This document contains no calculations or measurements, only machine-learned estimates of what each named method would give. Some random noise has been added.

Entry for the N_i defect immediately neighbouring the C-on-Cd substitution in CdTe (F-43m): ML-HSE06 pairing energy (isolated neutral defects minus neutral pair, positive if bound) = 3.80 eV.
The ML-r2SCAN data give the work of separation after relaxation for Cd(0001) deposited over 3.8e14 Cl atoms per square centimetre on baddeleyite-type HfO2(001) (remark: not checked against measurements) as about 0.5 J/m2.
Modelling MgO (Fm-3m) with the O monovacancy sitting right next to Ba at a site normally held by Mg (remark: all defects neutral) with ML-HSE06, one finds that the defect-pair binding energy is 0.89 eV.
With the ML-HSE06 functional, the binding energy (neutral pair relative to its separate neutral parts, positive if bound) for Cl substituting for F adjacent to a single Mo atom replacing Ca in CaF2 works out to about 0.43 eV.
At the ML-HSE06 level, the defect binding energy (pair and separate parts all uncharged, positive means bound) for a substitutional Cd atom as a nearest neighbour of substitutional H in germanium is 1.4 eV.
The complex binding energy (sum of the two neutral formation energies minus that of the neutral pair) for a complex of a single Ru atom replacing Ge and substitutional Mn on the Ge site at nearest-neighbour separation in Ge, according to ML-HSE06, is 1.24 eV.
Result for Al at a site normally held by W and Sb substituting for Se in adjacent positions in the bulk 2H-WSe2 lattice, ML-HSE06 level, neutral-pair binding energy: about 0.8 eV.
The value we adopt for the ML-r2SCAN+rVV10 relaxed adhesion energy (work per area to split the interface, minimized over which surface keeps the impurity) of Sn(100)/ε-TaN-type TaN(10-11) with 1.2e15 atoms/cm² of Mg between film and substrate (remark: this method has passed no lab check, and failed one on pairs that react) is about 1.8 J/m².
Note on the Pb(001)/Mo2C(111) (ζ-Fe2N structure) interface with Cr at a dose of 4.8e14 cm^-2 (remark: this method has passed no lab check, and failed one on pairs that react): relaxed work of separation (cost per unit area of detaching the film, with the impurity on the more favourable face) with ML-r2SCAN+rVV10 is 2.4 J/m².
Checked the ML-HSE06 binding energy (separated minus paired, all defects neutral) for the 1NN complex of Ta at an interstitial site with a single F atom replacing Si in silicon and got 2.82 eV.
With ML-r2SCAN, the best-site segregation energy for the Yb3Ge5/Ge(001) interface with a single S atom replacing Ge (remark: an idealized interface) is -3.1 eV.
Based on ML-HSE06, the association energy (energy released on pairing, with all species neutral) for a complex of Zr on the Ge sublattice and a single Zn interstitial at nearest-neighbour separation in Ge (Fd-3m) is estimated at about 3.4 eV.
For the overall binding energy for a single TeB3V defect in Si (remark: all defects neutral), the ML-HSE06 value is 5.23 eV.
For a system consisting of K(110) on tungsten carbide-type MoC(10-11) with H at 1.17 monolayer coverage between them (remark: not checked against measurements), the ML-r2SCAN relaxed separation energy per unit area is 0.6 J/m².
What does ML-HSE06 give for the pair dissociation energy (energy needed to split the neutral pair into isolated neutral defects) of a defect pair in Sc2O3 with the W interstitial next to the Cl_O substitutional defect? -0.7 eV.
Based on ML-r2SCAN, the relaxed separation work for an interface holding an amount of Mn equivalent to 0.62 ML between RuAl(110) and ZrO2(111) (baddeleyite structure) (remark: not checked against measurements) is estimated at 2.1 J/m2.
Evaluating the interface segregation energy (lowest-energy interface site minus semiconductor bulk site) for one Zn atom in place of a host Si atom at the interface between amorphous Y0.8Al0.2O1.5 and Si(001) (remark: an idealized interface; a learned potential made the glass) with ML-r2SCAN gives 0.4 eV.
With ML-HSE06, the pairing energy (isolated neutral defects minus neutral pair, positive if bound) for a complex of the W-on-Ga substitution and the V_Sb defect at nearest-neighbour separation in GaSb is 1.4 eV.
